Machine-learning estimates for real and hypothetical materials (not calculations).

We ran ML-HSE on a MgAuP3(001) slab (space group C2/m) (from the bulk band edges) and found that its ionization potential is 5.0 eV.